# Neural-network predictions for materials that may not exist (not calculations)

With ML-r2SCAN+U, we obtain for ZnV₃O₁₃P₃ [P2₁, monoclinic] a hole effective mass m_p* of 9.1 m0.

With ML-r²SCAN, we obtain for BiCe₂H₃ [C2/m, monoclinic] a hole effective mass m_p* of 2.24 m0.

Calculations on WNiSr₂O₆ [P2₁/c, monoclinic] with ML-r2SCAN+U yield a hole effective mass m_p* of 3.4 m0.

With ML-r2SCAN+rVV10, we obtain for N₈H₁₀Br₂ [C2/c, monoclinic] a hole effective mass m_p* of 4.6 m0.

Calculations on RhTl₂LiBr₆ [P3̄m1, trigonal] with ML-r2SCAN+rVV10 yield a hole effective mass m_p* of 2.14 m0.

Calculations on KB₄CN₃ [P1̄, triclinic] with ML-r²SCAN yield a hole effective mass m_p* of 0.90 m0.

With ML-r2SCAN+U, we obtain for CoSn(TeO4)2 [P21/m] a hole effective mass m_p* of 6.0 m0.

Calculations on Mo₂K₃O₇Br [P6₃/mmc, hexagonal] with ML-r²SCAN yield a hole effective mass m_p* of 11.2 m0.